Surrogate-model predictions

We ran estimated r²SCAN+rVV10 on cubic AlAs(110) with a cubic ThN(111) overlayer (remark: this method failed a lab check: work of separation) and found that its work per unit area to separate the interface into two free surfaces is 2.06 J/m^2.

When the CaTiO3(001)–Pb(111) interface is calculated with estimated r²SCAN+rVV10 (remark: this method failed a lab check: a work of adhesion's change between two substrates), the reversible work per unit area to separate the interface into two free surfaces is 0.41 J/m^2.

When α-MoB(001) with an antifluorite Ir2P(100) overlayer is calculated with estimated r²SCAN+rVV10, the work per unit area to separate the interface into two free surfaces is 5.69 J/m^2.

We ran estimated r²SCAN+rVV10 on pyrochlore Ca2Ta2O7(100) with a tetragonal Ti5Te4(110) overlayer (remark: this method failed a lab check: work of separation) and found that its work per unit area to separate the interface into two free surfaces is 0.82 J/m^2.

When Fm-3m CoSi2(111) on Pm-3m AuZn(111) is calculated with estimated r²SCAN+rVV10, the work per unit area to separate the interface into two free surfaces is 2.2 J/m^2.

When cubic PtAl(110) with a cubic V3Sn(110) overlayer is calculated with estimated r²SCAN+rVV10, the work per unit area to separate the interface into two free surfaces is 5.3 J/m^2.

We ran estimated r²SCAN+rVV10 on hexagonal Re(0001) with a hexagonal C(0001) overlayer and found that its work per unit area to separate the interface into two free surfaces is 0.73 J/m^2.

When I4/mmm Gd2BiO2(103) on P21/m Nb2Se3(10-1) is calculated with estimated r²SCAN+rVV10, the work per unit area to separate the interface into two free surfaces is 0.92 J/m^2.

We ran estimated r²SCAN+rVV10 on Cd(0001) on SrSnO3(001) (orthorhombic perovskite structure) (remark: this method failed a lab check: a work of adhesion's change between two substrates) and found that its reversible work per unit area to separate the interface into two free surfaces is 0.91 J/m^2.

We ran estimated r²SCAN+rVV10 on rhombohedral InF3(0001) with a cubic CoSi2(111) overlayer (remark: this method failed a lab check: work of separation) and found that its work per unit area to separate the interface into two free surfaces is 0.76 J/m^2.

When I4/mcm AgAuF4(101) on I41/a SrZnF4(101) is calculated with estimated r²SCAN+rVV10, the work per unit area to separate the interface into two free surfaces is 0.59 J/m^2.

When tetragonal Nb3B2(111) with a tetragonal Nb5Se4(110) overlayer is calculated with estimated r²SCAN+rVV10, the work per unit area to separate the interface into two free surfaces is 2.94 J/m^2.

When cubic Ba2MgWO6(100) with a cubic Fe(100) overlayer is calculated with estimated r²SCAN+rVV10 (remark: this method failed a lab check: work of separation), the work per unit area to separate the interface into two free surfaces is 3.14 J/m^2.

We ran estimated r²SCAN+rVV10 on tetragonal WB(001) with a tetragonal MoSi2(110) overlayer and found that its work per unit area to separate the interface into two free surfaces is 4.09 J/m^2.

When cubic FeCo(110) with a δ-NbN(100) overlayer is calculated with estimated r²SCAN+rVV10, the work per unit area to separate the interface into two free surfaces is 2.83 J/m^2.

When α-GaGeTe(0001) with a tetragonal Nb5Te4(100) overlayer is calculated with estimated r²SCAN+rVV10 (remark: this method failed a lab check: work of separation), the work per unit area to separate the interface into two free surfaces is 0.2 J/m^2.